# Surrogate-model predictions for known or invented materials (not simulated directly)

We ran ML-HSE06 with spin–orbit coupling on the junction between GaAs$_{0.5}$P$_{0.5}$ and GaP (substrate: Ge(110)) (remark: this method failed a lab check) and found that its band offset VBM(first layer) − VBM(second layer) is 0.2 eV.
When a V$_{\mathrm{Sr}}$ center in SrSnTe$_{2}$ (R3m) is calculated with ML-HSE06 (remark: further charges may be stable), the (0/1-) acceptor level above the valence band is 0.0 eV.
We ran ML-r2SCAN on La$_{2}$Mg$_{6}$Sn$_{3}$Bi$_{7}$As (Amm2) and found that its estimated energy band gap is 0.0 eV.
When Ba$_{6}$Y$_{3}$In$_{2}$GaMo$_{3}$ (P3m1) is calculated with ML-r2SCAN, the enthalpy of formation is -0.1 eV/atom.
We ran ML-r2SCAN on MnZr7O16 (P1) and found that its ε$_{elec}$ from r2SCAN is 5.5.
When RbNbMoO$_{6}$ (Ima2) (absolute temperature 300 K) is calculated with ML-r2SCAN, the k$_{L}$ (no isotope scattering) is 1.5 W/(m·K).
We ran an ML model of the study of adsorption in HSE06+D4 (starting from r²SCAN's structures) on the (121) surface of W5P4 (I4/m) and found that its energy of adsorption of hydrogen from D4-corrected HSE06 is -0.8 eV.
When an amorphous SiO$_{2}$–HfO$_{2}$ dielectric stack incorporating a layer of Ag–Ra–O with cation fractions of 75% Ag and 25% Ra is calculated with ML-r2SCAN (remark: a learned potential made the glass; this method failed a lab check; the HfO2 is largely crystalline), the ΔVt is -1.11 V.